Rough figures, taken from calculations and perturbed at random.

For B replacing Al next to an Al vacancy in 2H-AlN (remark: B_Al–v_Al(+3) can rearrange into a lower defect; the host may rearrange around B_Al–v_Al(+3); B_Al–v_Al can rearrange into a lower defect), the transition level above valence band (+3/+1) expected from approximate DFT (r2SCAN) is -0.16 eV.
Estimated transition level above valence band (-4/-5) for W on Hf's site next to Y on Zr's site in HfZrO4 (Pc, an ordered alloy) (remark: some electrons of W_Hf–Y_Zr(-4) may be the host's own; some electrons of W_Hf–Y_Zr(-5) may be the host's own) (approximate PBE0): about 6.17 eV.
The entry for Nb on Hf's site next to S on O's site in monoclinic HfO2 (P21/c) (remark: Nb_Hf–S_O(+7) may not be converged; a level of Nb_Hf–S_O may be missing) records the approximate DFT (r2SCAN) transition level above valence band (+7/+5) as 0.22 eV.
According to approximate hybrid DFT (HSE06), the transition level above valence band (0/-1) for substitutional Be next to H in an interstitial position in diamond (C) equals about 0.95 eV.
This section concerns a cadmium divacancy in zincblende CdTe (#216) (remark: v_Cd–v_Cd can rearrange into a lower defect), whose transition level above valence band (-2/-3) in approximate DFT (r2SCAN) is 0.31 eV.
If you need the transition level above valence band (0/-1) for substitutional Ge next to substitutional S in cubic diamond (C), approximate hybrid DFT (HSE06) gives about 4.72 eV.
Next is La replacing Hf next to N replacing O in m-HfO2 (remark: La_Hf–N_O(+1) has rearranged away from the named sites; the host may rearrange around La_Hf–N_O(+1); La_Hf–N_O(0) has rearranged away from the named sites; the host may rearrange around La_Hf–N_O(0)), where approximate DFT (r2SCAN) puts the transition level above valence band (+1/0) at about 1.20 eV.
The value we adopt for the approximate PBE0 transition level above valence band (0/-1) of an O vacancy in zircon-type ZrSiO4 is 6.42 eV.
In the approximate hybrid DFT (HSE06) description of Al on C's site next to Si on C's site in C (Fd-3m), the transition level above valence band (-1/-3) is about 4.97 eV.
The short answer is that the approximate hybrid DFT (HSE06) transition level above valence band (+1/0) for Ca replacing Ga next to Ge replacing Ga in wurtzite GaN (#186) is about 0.99 eV.
The approximate hybrid DFT (HSE06) transition level above valence band (+1/0) for Si replacing La next to Sr replacing La in A-La2O3 is about 0.49 eV.
The approximate DFT (r2SCAN) functional places the transition level above valence band (+2/+1) for S replacing C in 4H-SiC at about 1.64 eV.
What does approximate DFT (r2SCAN) give for the transition level above valence band (+1/0) of Y replacing Ti next to Y replacing Ti in anatase TiO2 (remark: the host may rearrange around Y_Ti–Y_Ti(+1))? about -0.03 eV.
Approximate PBE0 puts the transition level above valence band (-1/-2) for a vacancy of Si next to interstitial H in Si2N2O (Cmc21) (remark: the host may rearrange around v_Si–H_i(-1)) at about 3.63 eV.
